# Machine-learning estimates for materials that may not exist

With ML-r2SCAN+rVV10, we obtain for the PdS2 monolayer/NbS2 interface a work of adhesion W_adh for rigid separation of 0.31 J m-2.

Calculations on the WSi2N4 monolayer/NbN(100) interface with ML-r2SCAN+rVV10 yield a work of adhesion W_adh for rigid separation of 0.57 J m-2.